Properties predicted by machine learning

ML-DFT-r2SCAN run on Cu3O9ScSr4 (Pm-3n, No. 223) finished: plasma energy = 2.46 eV
ML-r²SCAN+rVV10 run on Cl2NbO2 (C2/m, No. 12) finished: average electron effective mass = 3.1 m₀
ML-r²SCAN+rVV10 run on monolayer GaS on Ag(100) finished: Wad (unrelaxed) = 0.47 J/m²
ML-r²SCAN+rVV10 run on AgScSrTe3 (Cmcm, No. 63), (110) surface finished: surface energy per unit area = 0.56 J/m²
ML-DFT-HSE06 run on B2F8Sr (P4/nnc, No. 126) finished: predicted band-gap energy = 10.29 eV
ML-r²SCAN+rVV10 with HSE06 band edges run on CaS2Sr (P6_3/mmc, No. 194), S monovacancy (V_S), in the growth regime where the defect forms most readily (remark: further charges may be stable) finished: formation energy for EF in the middle of the band gap = -0.53 eV
ML-r²SCAN+rVV10 run on Rh(001) on Ti-terminated Ti2AlN(0001) (remark: this method failed a lab check) finished: work of separation = 6.56 J/m²
ML-DFT-r2SCAN run on Ra3Lu8I3O10F6 (P4mm), (101) surface finished: work function Φ = 2.88 eV
ML-r²SCAN, quasi-harmonic to first order run on Al5Np3O20Pa2 (P4/nbm, No. 125) finished: mean linear thermal expansion coefficient at 300 K from r2SCAN = 5.6 ppm/°C
ML-DFT-r2SCAN run on C16MnTi12Y3 (Im-3m, No. 229) finished: predicted band-gap energy = 0.00 eV
ML-r²SCAN+rVV10 run on ScAl3C3(0001) [P6_3/mmc] covered by Mo(110) [Im-3m] (remark: this method failed a lab check) finished: work of separation = 2.23 J/m²
ML-r²SCAN+rVV10 run on amorphous Ba0.44K0.34B0.22O0.94 (remark: a learned potential made the glass) finished: Young's modulus = 32.5 GPa
ML-DFT-r2SCAN run on amorphous Si0.43Zr0.29Y0.28O1.86 (remark: a learned potential made the glass) finished: low-frequency dielectric constant = 12.3
ML-DFT-HSE06 run on As3FeO9 (P2_1/c, No. 14) finished: ion-clamped dielectric constant = 3.10
ML-DFT-r2SCAN run on Ca3Hf/a-HfSiO4 gate stack (remark: a learned potential made the glass) finished: W_sep (unrelaxed) = 2.88 J/m²
ML-DFT-r2SCAN run on La2Y6Hf4C8N (C2/m) finished: elastic shear modulus = 67 GPa
ML-r²SCAN, quasi-harmonic to first order run on C10H6O4 (Fdd2) finished: mean linear thermal expansion coefficient at 300 K from r2SCAN = 17.5 ppm/°C
ML-r²SCAN with HSE06 band edges run on MgO2Zn (Pmc2_1, No. 26), Cl-on-O substitution (Cl_O), in the growth regime where the defect forms most readily (remark: further charges may be stable) finished: formation energy for EF in the middle of the band gap = -0.01 eV
an ML model of a dielectric-dependent hybrid+SOC run on junction between La0.5Bi0.5Al0.75Sc0.25O3 and Sr0.5Ba0.5TiO3 on a (001) LaLu0.75Y0.25O3 substrate (remark: this method failed a lab check) finished: VBO (La0.5Bi0.5Al0.75Sc0.25O3 − Ba0.5Sr0.5TiO3) = -0.07 eV
ML-r²SCAN+rVV10 run on Bi3S6Sc (R-3, No. 148), (21-34) surface, from the bulk band edges finished: valence band maximum below the vacuum level = 5.65 eV
ML-DFT-HSE06 run on Be2Sb4IF31 (P21/c) finished: ion-clamped dielectric constant = 1.99
ML-r²SCAN+rVV10 run on BL Cu2I(OH)3 (remark: this method failed a lab check) finished: work of separation = 0.606 J/m²
ML-r²SCAN+rVV10 with HSE06 band edges run on Cu2 Mg1 Si1 Te4 (I-42m), holmium replacing copper, at the defect's most favorable μ limit (remark: further charges may be stable) finished: formation energy for EF in the middle of the band gap = 3.06 eV
ML-r²SCAN+rVV10 run on As2Sc3Te (P-4m2, No. 115) finished: elastic shear modulus = 53 GPa